AgZn$_2$InSe$_4$ (silver zinc indium selenide) (Amm2, no. 38)
functional: ML-HSE06
E$_{form}$: -0.68 eV/atom

Rb$_2$MoO$_2$F$_4$ (I4/m, no. 87)
functional: ML-r²SCAN
E$_{form}$: -2.78 eV/atom

Dy$_3$GaFeNi$_3$Sn$_3$ (Pmn2$_1$, no. 31)
functional: ML-r²SCAN
E$_{form}$: -0.57 eV/atom

Ca$_3$Pt$_4$Ga$_4$ intermetallic (Immm, no. 71)
functional: ML-r²SCAN
E$_{form}$: -0.94 eV/atom